Estimated by a model fitted to DFT

## ZrSi(010) covered by Pt2Ge(11-21)
ML-estimated r²SCAN+rVV10 results
ideal work of separation: 3.3 J m-2

## I4/mmm TiGa3(001) on Pnma NiSi(011)
ML-estimated r²SCAN+rVV10 results
ideal work of separation: 3 J m-2

## SrTl(110) covered by W5Si3(110)
ML-estimated r²SCAN+rVV10 results
ideal work of separation: 2.1 J m-2

## Pnma Ir3Si4(100) on P21/m HfSe3(101)
ML-estimated r²SCAN+rVV10 results
remark: this method failed a lab check: work of separation
ideal work of separation: 1.4 J m-2

## I4/mcm Cr5B3(112) on P-3m1 Mg3Nb6O11(10-10)
ML-estimated r²SCAN+rVV10 results
remark: this method failed a lab check: work of separation
ideal work of separation: 2.9 J m-2

## TaB(010) covered by LaZn5(10-10)
ML-estimated r²SCAN+rVV10 results
ideal work of separation: 3.8 J m-2

## LaInO3(001) covered by ThRh3(110)
ML-estimated r²SCAN+rVV10 results
remark: this method failed a lab check: work of separation
ideal work of separation: 2.6 J m-2

## Fe3Al2Si4(010) covered by Au(110)
ML-estimated r²SCAN+rVV10 results
ideal work of separation: 3 J m-2